Values estimated by a neural network for real and hypothetical materials (not calculations):

Formula  Space group  Theory  Result
Ag1 Al2 Sr1 Y1  Imm2  ML-DFT (r2SCAN)  reflectance at 633 nm 57.3 %
La1 N4 Nb2 Ni1  Cmcm  ML-DFT (r2SCAN)  imaginary part of the interband dielectric function at 0.75 eV 8.8
Br1 Hf1 Lu1 O3  P21/c  ML-DFT (r2SCAN)  elastic stiffness C33 120 GPa
Ge1 Lu2 Pt1  P21/m  ML-DFT (r2SCAN)  ε′(633 nm) 0.4
Ba1 Co1 S2  P21/m  ML-r2SCAN+U and PBEsol+U  elastic stiffness C66 26.7 GPa
Ag4 Au5 Mn1  P4/mmm  ML-DFT (r2SCAN)  figure of merit ρ_0λ 11.4 ×10⁻¹⁶ Ω m²
dihafnium sulfide (0001) [P63/mmc]/lithium antimonide (111) [Fm-3m] interface  -  ML-r2SCAN+rVV10  shortest film–substrate distance 2.62 Å
Ga3 In2 Sr1  C2/m  ML-DFT (r2SCAN)  product of bulk resistivity and mean free path (ρ_0λ) along the optimal axis 15.7 ×10⁻¹⁶ Ω m²